Calculated results with some random noise added

{"formula": "HfO2", "sg": "Pca21", "case": "Ta_Hf substitution beside silicon at a hafnium site", "xc": "approximate HSE06", "remark": "some electrons of Si_Hf–Ta_Hf(-4) may be the host's own; the host may rearrange around Si_Hf–Ta_Hf(-4)", "transition level above valence band (-2/-4) [eV]": 5.19}
{"formula": "β-Ga2O3", "sg": "C2/m", "case": "In on Ga's site next to Si on Ga's site", "xc": "approximate HSE06", "complex binding energy for total charge +1 [eV]": 0.06}
{"formula": "α-Al2O3", "case": "complex of one Ge atom in place of a host Al atom and substitutional Ca on the Al site at nearest-neighbour separation", "xc": "approximate HSE06", "pair binding energy at total charge 0 [eV]": 0.97}
{"formula": "monoclinic ZrO2", "case": "Y_Zr substitutional defect adjacent to Mg occupying one Zr site", "xc": "approximate HSE06", "remark": "the host may rearrange around Mg_Zr–Y_Zr(+2); the host may rearrange around Mg_Zr(+1); the host may rearrange around Y_Zr(+1)", "binding energy for Mg_Zr(+1) + Y_Zr(+1) → Mg_Zr–Y_Zr(+2) [eV]": 0.38}
{"formula": "4H-SiC", "case": "N on C's site next to N on C's site", "xc": "approximate HSE06", "binding energy associated with N_C(+1) + N_C(+1) + 2 e⁻ → N_C–N_C(0) [eV]": 0.21}
{"formula": "zinc-blende GaAs", "case": "Sn_Ga-V_Ga pair", "xc": "approximate HSE06", "remark": "Sn_Ga–v_Ga can rearrange into a lower defect; v_Ga can rearrange into a lower defect", "association energy for Sn_Ga(+1) + v_Ga(-1) → Sn_Ga–v_Ga(0) [eV]": 0.19}
{"formula": "wurtzite AlN", "sg": "P63mc", "case": "one Ti atom in place of a host Al atom with a single O atom replacing N as its nearest neighbour", "xc": "approximate HSE06", "binding energy of the neutral pair [eV]": 1.71}
{"formula": "wurtzite GaN", "sg": "P63mc", "case": "P on N's site next to a vacancy of N", "xc": "approximate HSE06", "binding energy of the complex formed via P_N(0) + v_N(+1) → P_N–v_N(+1) [eV]": 0.38}
{"formula": "diamond-cubic Ge", "case": "bismuth at a germanium site beside a boron atom occupying a germanium site", "xc": "approximate HSE06", "binding energy (positive if they attract) (B_Ge(-1) + Bi_Ge(+1) → B_Ge–Bi_Ge(0)) [eV]": 0.31}
{"formula": "Hf0.5Zr0.5O2 in hafnia's polar orthorhombic form, with Hf and Zr in alternate (001) planes", "case": "nearest-neighbour pair of Al at a site normally held by Hf and the C_O substitutional defect", "xc": "approximate HSE06", "energy released by the reaction Al_Hf(-1) + C_O(-2) → Al_Hf–C_O(-3) [eV]": -0.31}
{"formula": "bixbyite Y2O3", "case": "Al on Y's site next to Si on Y's site", "xc": "approximate HSE06", "remark": "the host may rearrange around Al_Y–Si_Y(+3)", "binding energy (positive if they attract) (Al_Y(+1) + Si_Y(+2) → Al_Y–Si_Y(+3)) [eV]": 0.98}
{"formula": "rhombohedral LaAlO3", "case": "Ca_La-Ca_La complex", "xc": "approximate HSE06", "thermodynamic charge transition level (0/-1) from the valence band [eV]": 0.36}